Q: What does ML-r²SCAN give for Ni2RuIr2 (Immm, No. 71)?
A: The interband ε2 (1.5 eV) is 53.7.

Task: estimate the ML-r²SCAN result for LaAlCrGaRh4 (Cmme).
Answer: interband ε2 (1.5 eV) 32.7

Task: estimate the ML-r²SCAN+rVV10 result for Ca2SrYS4 (P2/m, No. 10).
Answer: interband ε2 (1.5 eV) 0.557

Q: What does ML-r²SCAN give for Ta3C2 (R3m)?
A: The interband ε2 (1.5 eV) is 26.6.

Q: What does ML-r²SCAN give for YAlCu14Si5Br (F-43m, No. 216)?
A: The interband ε2 (1.5 eV) is 31.6.

Task: estimate the ML-r²SCAN result for Th2Tc2Ga (Immm, No. 71).
Answer: interband ε2 (1.5 eV) 33.4

Task: estimate the ML-r²SCAN result for Y7Ni2Se2 (Imm2, No. 44).
Answer: interband ε2 (1.5 eV) 17.6

Task: estimate the ML-r²SCAN result for TaNb2Re3 (Pm, No. 6).
Answer: interband ε2 (1.5 eV) 36.3